Machine-learning estimates, not calculations

estimated HSE06 run on Hf0.5Zr0.5O2 in hafnia's polar orthorhombic form, with Hf and Zr in alternate (001) planes, first-neighbour pair formed by interstitial Li and a single Ta atom replacing Hf (remark: shallow levels aren't counted) finished: depth of the -3/-4 level below the CBM = 0.19 eV
ML-predicted HSE06 run on monoclinic HfO2, nearest-neighbor pair of a vacancy on the O site and a Na atom occupying a Hf site finished: neutral binding energy = 6.95 eV